a-Si–Sr–O–N (23.7 at.% Si, 19.4 at.% Sr, 37.6 at.% O and 19.4 at.% N); an ML model of a learned potential; ρ_mass 3.6 g/cm3
amorphous Si63La20Al17 oxynitride with 17% N; an ML model of a learned potential; ρ_mass 3.4 g/cm3
a-AsS (atomic ratio As:S = 62:38); an ML model of a learned potential; ρ_mass 3.5 g/cm3
a-Si–Ti–Y–O–N (22.3 at.% Si, 10.4 at.% Ti, 5.8 at.% Y, 37 at.% O and 24.6 at.% N); an ML model of a learned potential; ρ_mass 3.5 g/cm3
a-Al38La2O60; an ML model of a learned potential; ρ_mass 3.2 g/cm3
a-Si–Ti–Ta–O–N (25.1 at.% Si, 5 at.% Ti, 3.3 at.% Ta, 62.6 at.% O and 4 at.% N); an ML model of a learned potential; ρ_mass 2.9 g/cm3
amorphous As81Al15Sc4 oxide; an ML model of a learned potential; ρ_mass 3.4 g/cm3
amorphous Si75Al18Sc7 oxynitride with 33% N; an ML model of a learned potential; ρ_mass 2.7 g/cm3